Estimates for ideal, clean interfaces

Compound & Theory & Remark & Work of separation [J/m²] \\
\hline
I-42d CuAlSe2(101) on Pbca ZnSb(010) & ML-predicted r²SCAN+rVV10 & - & 0.5 \\
orthorhombic LaRh(111) with a tetragonal tin(110) overlayer & ML-predicted r²SCAN+rVV10 & - & 2.1 \\
cubic germanium(111) with a tetragonal Hf₃Si₂(110) overlayer & ML-predicted r²SCAN+rVV10 & this method failed a lab check: work of separation & 3.1 \\
monoclinic copper germanium selenide (010) with a cubic iridium(110) overlayer & ML-predicted r²SCAN+rVV10 & this method failed a lab check: work of separation & 3.2 \\
Fm-3m Rh(111) on Immm Na2PtO2(011) & ML-predicted r²SCAN+rVV10 & this method failed a lab check: work of separation & 0.9 \\
I4/mmm MoSi2(110) on P42/mnm ZnF2(100) & ML-predicted r²SCAN+rVV10 & this method failed a lab check: work of separation & 0.7 \\
I-4 Ni3P(100) on F-43m TiPtSn(100) & ML-predicted r²SCAN+rVV10 & this method failed a lab check: work of separation & 3.1 \\
orthorhombic strontium hafnate (001) with a tetragonal CoPt(100) overlayer & ML-predicted r²SCAN+rVV10 & this method failed a lab check: work of separation & 1.5 \\
Fm-3m VN(100) on Fm-3m Co2MnAl(100) & ML-predicted r²SCAN+rVV10 & - & 4.4 \\
hexagonal ytterbium disilicide (11-20) with a hexagonal Nb₄AlC₃(0001) overlayer & ML-predicted r²SCAN+rVV10 & - & 3.2 \\
strontium(111)–sodium tantalate (001) interface & ML-predicted r²SCAN+rVV10 & this method failed a lab check: a work of adhesion's change between two substrates & 1.1 \\
cubic barium fluoride (110) with a tetragonal silver gallium telluride (101) overlayer & ML-predicted r²SCAN+rVV10 & - & 0.2 \\
cubic CoGa(110) with an orthorhombic chromium monoboride (010) overlayer & ML-predicted r²SCAN+rVV10 & - & 4.1 \\
Fdd2 Y3Ge5(001) on R-3m KLaS2(10-14) & ML-predicted r²SCAN+rVV10 & this method failed a lab check: work of separation & 0.6 \\
hexagonal YCo₅(0001) with a tetragonal NbIr(100) overlayer & ML-predicted r²SCAN+rVV10 & - & 4.6 \\
cubic yttrium monoselenide (100) with a tetragonal platinum manganese (001) overlayer & ML-predicted r²SCAN+rVV10 & - & 2.5 \\
Fd-3m LiGa(111) on Pm-3m TmTl(111) & ML-predicted r²SCAN+rVV10 & - & 1.5 \\
hexagonal potassium phosphide (0001) with a cubic scandium trialuminide (111) overlayer & ML-predicted r²SCAN+rVV10 & this method failed a lab check: work of separation & 0.7 \\
orthorhombic SRO(010) with a tetragonal V₃B₂(201) overlayer & ML-predicted r²SCAN+rVV10 & - & 4.3 \\
rhombohedral calcium carbonate (10-14) with a hexagonal zirconium(0001) overlayer & ML-predicted r²SCAN+rVV10 & this method failed a lab check: work of separation & 1.1 \\
cubic germanium(110) with a tetragonal copper aluminum disulfide (101) overlayer & ML-predicted r²SCAN+rVV10 & - & 1 \\
Ce(001) on Re-ended ReB2(0001) (rhenium diboride structure) & ML-predicted r²SCAN+rVV10 & this method has passed no lab check, and failed one on pairs that react & 3.8 \\
cubic nickel disilicide (111) with an orthorhombic trinickel boride (010) overlayer & ML-predicted r²SCAN+rVV10 & - & 4.5 \\
Pm-3m LaSn3(100) on Pm-3m ScPt3(111) & ML-predicted r²SCAN+rVV10 & - & 2.8 \\